ML estimates for known or invented materials:

With ML-r2SCAN meta-GGA, we obtain for monoclinic AuN2Zn2 (C2/m, monoclinic) an electronic density of states at the Fermi level N(EF) of 0.212 per eV per atom.